{"formula": "HfSnO4", "sg": "I-4m2", "xc": "ML-r2SCAN", "remark": "without LO-TO splitting", "ω_max(Γ) [cm^-1]": 741}
{"formula": "Ca3Sn2O7", "sg": "Cmc21", "xc": "ML-r2SCANh", "remark": "without LO-TO splitting", "ω_max(Γ) [cm^-1]": 730}